Surrogate-model predictions

A-type La$_2$O$_3$, complex of a C-on-La substitution and a Sr-on-La substitution (CLa–SrLa) by estimated hybrid DFT (HSE06) → binding energy E$_b$ (> 0 is attractive) for C$_{La}$ (q = -3) + Sr$_{La}$ (q = -1) ⇌ (C$_{La}$-Sr$_{La}$) (q = -4) -0.05 eV
HfO$_2$ (space group #29), complex of a F-on-O substitution and the Mn interstitial (F$_{O}$–Mn$_{i}$) by ML-estimated hybrid DFT (HSE06) → binding energy E$_b$ (> 0 is attractive) for F$_{O}$ (q = +1) + Mn$_{i}$ (q = 0) ⇌ (F$_{O}$-Mn$_{i}$) (q = +1) 0.13 eV
rock-salt MgO, complex of the Cr interstitial and the Na interstitial (Cr$_{i}$–Na$_{i}$) by ML-hybrid DFT (HSE06) (remark: shallow levels aren't counted) → transition level ε(3+/2+) measured from the VBM 2.76 eV
bixbyite In$_2$O$_3$ (space group #206), complex of the Co interstitial and a native O interstitial (Co$_{i}$–O$_{i}$) by estimated hybrid DFT (HSE06) (remark: shallow levels aren't counted) → transition level ε(2+/+) measured down from the CBM 1.29 eV
garnet Y$_3$Al$_5$O$_{12}$, diffusion of interstitial vanadium, q=+2 by ML-hybrid DFT (HSE06) → migration barrier 1.22 eV
cubic diamond (C), complex of substitutional B and substitutional Bi (BC–BiC) by ML-estimated hybrid DFT (HSE06) (remark: shallow levels aren't counted) → transition level ε(−/2−) measured from the VBM 4.97 eV
sinoite (Si$_2$N$_2$O), complex of an I-on-O substitution and a La-on-Si substitution (IO–LaSi) by estimated hybrid DFT (HSE06) → binding energy E$_b$ (> 0 is attractive) for I$_{O}$ (q = -1) + La$_{Si}$ (q = -1) ⇌ (I$_{O}$-La$_{Si}$) (q = -2) 0.15 eV
α-quartz SiO$_2$, complex of a Be-on-Si substitution and a F-on-O substitution (BeSi–FO) by ML-predicted hybrid DFT (HSE06) → binding energy E$_b$ (> 0 is attractive) for Be$_{Si}$ (q = 0) + F$_{O}$ (q = +1) ⇌ (Be$_{Si}$-F$_{O}$) (q = +1) 1.67 eV
2H-MoS2 (space group P63/mmc), Si on Mo's site next to Ti on Mo's site by ML-hybrid DFT (HSE06) → binding energy E$_b$ (> 0 is attractive) for Si$_{Mo}$ (q = 0) + Ti$_{Mo}$ (q = 0) ⇌ (Si$_{Mo}$-Ti$_{Mo}$) (q = 0) 0.22 eV
3C-SiC, Re–vacancy pair moving on the Si sublattice, q=+1 by ML-estimated hybrid DFT (HSE06) → migration barrier 6.29 eV
beta-Ga$_2$O$_3$ (space group #12), complex of an Al-on-Ga substitution and a C-on-Ga substitution (AlGa–CGa) by ML-predicted hybrid DFT (HSE06) → binding energy E$_b$ (> 0 is attractive) for neutral defects 0.05 eV
zinc-blende GaAs, diffusion of interstitial Co, q=0 by estimated DFT (r2SCAN) → migration barrier 0.31 eV